ML estimates for real and hypothetical materials (not first-principles results)

At the ML-r2SCAN+rVV10 level, monoclinic niobium protactinium iodide (NbPa$_{2}$I$_{9}$) (space group P2$_{1}$/m, no. 11) shows an E of 21.7 GPa. According to ML-DFT (r2SCAN), tetragonal intermetallic Sc$_{2}$Pd$_{3}$LiIr$_{4}$ (space group P$\bar{4}$m2, no. 115) has an elastic modulus c$_{44}$ of 100.2 GPa. At the ML-r2SCAN+rVV10 and HSE06 level, monoclinic rubidium indium arsenide (RbInAs) (space group C2/m, no. 12) shows a wavenumber ν̃ of the most intense IR line of 154 cm⁻¹. At the ML-r2SCAN+rVV10 with HSE06 band edges level, the Ta$_{2}$AlC(0001) (P6$_{3}$/mmc)/Bi$_{2}$Al$_{4}$O$_{9}$(010) (Pbam) interface (remark: this method failed a lab check) shows a Schottky barrier to the valence band of 2.86 eV. According to ML-DFT (r2SCAN), tetragonal CuRbTeO$_{6}$ (space group P4$_{2}$nm, no. 102) has a cohesive energy including spin-orbit coupling of 3.56 eV/atom. At the ML-r2SCAN+U level, tetragonal zirconium nickel oxide (Zr$_{7}$Ni$_{2}$O$_{16}$) (space group P$\bar{4}$, no. 81) shows an E of 203 GPa. At the ML-hybrid DFT (HSE06) level, trigonal cesium lanthanum thorium oxide (CsLaTh$_{2}$O$_{6}$) (space group P$\bar{3}$m1, no. 164) shows a magnetization M of 0.000 μB per atom. At the ML-DFT (r2SCAN) level, tetragonal LaMgAsO (space group P4/nmm, no. 129) (for T = 300 K) shows a heat-capacity-weighted mean anharmonic linewidth relative to frequency (%) of 1.40.